According to ML-DFT (r2SCAN), TiCoAl5 in No. 123 has an ε_2^inter(3 eV) of 14.5. At the ML-r²SCAN and HSE06 level, InMoSbO6 in Pm shows an elastic stiffness constant C11 of 221 GPa.